Rough figures, taken from calculations and perturbed at random

## alpha-gallium nitride, In_Ga–Mg_Ga pair
approximate hybrid DFT (HSE06) results
remark: a level of In_Ga–Mg_Ga(0) may be missing
(-/0) CTL below the CBM: 2.42 eV

## alpha-quartz silica (No. 154), C_O–Zr_Si pair
approximate hybrid DFT (HSE06) results
remark: C_O–Zr_Si(-1) has rearranged away from the named sites; C_O–Zr_Si(-2) has rearranged away from the named sites
(2-/-) CTL below the CBM: 2.89 eV

## IGZO (InGaZnO4) (No. 10), Al_Zn–O_i pair, ordered alloy structure
approximate hybrid DFT (HSE06) results
(-/+) CTL below the CBM: 0.73 eV

## beta-silicon nitride, Al_Si–C_N pair
approximate hybrid DFT (HSE06) results
(0/+) CTL below the CBM: 6.15 eV